Machine-learning estimates, not calculations

{"formula": "alpha-quartz SiO₂", "sg": "P3₂21, trigonal", "case": "nearest-neighbor As_Si–Be_Si pair", "xc": "surrogate HSE06", "remark": "shallow levels aren't counted", "transition level below conduction band (0/-1) [eV]": 5.78}
{"formula": "C", "sg": "Fd-3m", "case": "interstitial Cr next to interstitial Mn", "xc": "ML-predicted HSE06", "remark": "shallow levels aren't counted", "transition level below conduction band (+2/+1) [eV]": 3.2}
{"formula": "monoclinic HfO₂", "case": "nearest-neighbor La_Hf–P_O pair", "xc": "ML-predicted HSE06", "remark": "shallow levels aren't counted", "transition level below conduction band (+6/+4) [eV]": 4.41}